| compound | space group | system | functional | remark | result |
|---|---|---|---|---|---|
| Ca2CdZnS4 | P3m1 | - | ML-r²SCAN+rVV10 | - | K0 58 GPa |
| ZrMnW2C2N2 | P63mc | - | ML-r2SCAN | - | free-carrier plasma frequency 2.05 eV |
| a-GeAsS (atomic ratio Ge:As:S = 27:25:48) | - | - | ML-r2SCAN | a learned potential made the glass | total dielectric constant (electronic + ionic) 10.1 |
| Sr2ZrTa2Ge3Ir4Pd4 | P3 | - | ML-r2SCAN | - | free-carrier plasma frequency 2.38 eV |
| amorphous Sc0.9Pr0.1O1.5 gate dielectric on ML molybdenum disulfide | - | - | ML-r²SCAN with hybrid band edges | a learned potential made the glass; this method failed a lab check; 4f levels left out | CBO (Sc0.9Pr0.1O1.5 relative to MoS2) 3.02 eV |
| CoSi2Bi | P-3m1 | (0001) surface | ML-r²SCAN+rVV10 | - | γ_surf 0.27 J/m^2 |
| MgAl2C2 (0001)/hexagonal molybdenum ditelluride (0001) heterointerface | - | - | ML-r²SCAN+rVV10 with HSE06 band edges | - | valence-band edge of MgAl2C2 above that of MoTe2 0.76 eV |
| CuSnPd | P-43m | - | ML-r²SCAN+rVV10 | - | shear modulus μ 23.9 GPa |
| LiYSn2N4 | R-3m | - | ML-HSE06 | - | estimated energy band gap 3.01 eV |
| WO3(N2O4) | P-1 | F-for-O substitution (F_O) | ML-DD-RSH-CAM | further charges may be stable | (0/+) thermodynamic transition level above the valence band edge 2.69 eV |
| CaLu3AlSiO9 | P21/c | - | ML-r2SCAN | - | estimated energy band gap 4.80 eV |
| HfCo4Ge2 | P42/mnm | neutral vacancy on the Hf sublattice (V_Hf), Hf-rich | ML-r2SCAN | - | formation energy 3.20 eV |
| Li2Cu4As3Se | Pmc21 | - | ML-r²SCAN+rVV10 | - | shear modulus μ 28.2 GPa |
| amorphous La0.8Ba0.2O1.4 gate dielectric on silicon | - | - | ML-r²SCAN with hybrid band edges | a learned potential made the glass; this method failed a lab check | CBO (La0.8Ba0.2O1.4 relative to Si) 1.50 eV |
| amorphous Ta0.9Be0.1Te2.35 gate dielectric on ML molybdenum disulfide | - | - | ML-r²SCAN with hybrid band edges | a learned potential made the glass; this method failed a lab check | CBO (Ta0.9Be0.1Te2.35 relative to MoS2) 1.28 eV |
| Ni3In7 | Im-3m | (111)-oriented surface | ML-RPBE | - | Ead of N using RPBE 0.98 eV |